Provenance: each value below was estimated by a machine-learned model emulating the named method, and none was calculated or measured. Some random noise has been added.

Using ML-estimated HSE06, we find that the pair dissociation energy (energy needed to split the neutral pair into isolated neutral defects) for a pair of adjacent defects in monoclinic HfO2 comprising the Si_O substitutional defect and the As_Hf substitutional defect is 5.4 eV.
ML-estimated HSE06 puts the pair binding energy (energy of the isolated neutral defects minus that of the neutral pair) for a vacant lattice site and interstitial Ni on neighbouring sites in Si at about 3.6 eV.
For the segregation energy (energy change on moving the dopant from inside the semiconductor to its most stable interface site) for As substituting for Si at the Mg/Si(001) interface (remark: an idealized interface), the ML-estimated r2SCAN value is -0.31 eV.
The value we adopt for the ML-estimated HSE06 complex binding energy (sum of the two neutral formation energies minus that of the neutral pair) of rutile GeO2 containing the Ru interstitial and substitutional Ag on the Ge site as nearest neighbours is 3.8 eV.
For one O atom in place of a host Ge atom directly beside Mg on a host lattice site in germanium (remark: all defects neutral), the binding energy at the ML-estimated HSE06 level of theory is about 3.0 eV.
We report the ML-estimated r2SCAN impurity-modified work of separation for a film of Li(110) on wurtzite-type AlN(11-20) with F at an areal density of 9.4 nm^-2 at the interface (remark: not checked against measurements) as about 1.81 J/m2.
Based on ML-estimated HSE06, the defect-pair binding energy for the nearest-neighbour configuration of an interstitial Zn atom and one Fe atom in an interstitial position in germanium (remark: all defects neutral) is estimated at about 1.1 eV.
For a single Cl interstitial in the interfacial region of ErGa3/Ge(001) (remark: an idealized interface), the bulk-to-interface segregation energy at the ML-estimated r2SCAN level of theory is -5.00 eV.
With exchange and correlation described by ML-estimated HSE06, the association energy (energy released on pairing, with all species neutral) for the Cl_O substitutional defect as a nearest neighbour of one Au atom in an interstitial position in rutile GeO2 is 1.2 eV.
If you need the binding energy (drop in energy from two distant neutral defects to one neutral pair) for the Mn interstitial and one Cr atom in an interstitial position side by side in SiGe, ordered as zinc blende (the real alloy is random), ML-estimated HSE06 gives 1.1 eV.
